Estimated by a model fitted to DFT

film of V3Si(100) (Pm-3n) on Pd2B(110) (Pnnm); estimated r2SCAN+rVV10; work per unit area to separate the interface into two free surfaces: 3.42 J m-2
P42/mnm RuO2(101) on Fm-3m Co(111); estimated r2SCAN+rVV10; work per unit area to separate the interface into two free surfaces: 3.04 J m-2
film of NiSb(10-10) (P6_3/mmc) on K3P(10-10) (P6_3/mmc); estimated r2SCAN+rVV10 (remark: this method failed a lab check: work of separation); work per unit area to separate the interface into two free surfaces: 0.76 J m-2
P4/mmm FePt(001) on R-3m Sr3V2O8(0001); estimated r2SCAN+rVV10 (remark: this method failed a lab check: work of separation); work per unit area to separate the interface into two free surfaces: 0.96 J m-2
Fm-3m Cs2SnCl6(110) on I-43d Bi4Ge3O12(110); estimated r2SCAN+rVV10; work per unit area to separate the interface into two free surfaces: 0.33 J m-2
film of SrNbO3(100) (Pnma) on Mo2B(001) (I4/mcm); estimated r2SCAN+rVV10; work per unit area to separate the interface into two free surfaces: 2.54 J m-2
film of ZrSi(010) (Cmcm) on Ni3Si(110) (Pm-3m); estimated r2SCAN+rVV10; work per unit area to separate the interface into two free surfaces: 4.12 J m-2
film of WC(10-10) (P-6m2) on Re(0001) (P6_3/mmc); estimated r2SCAN+rVV10; work per unit area to separate the interface into two free surfaces: 5.65 J m-2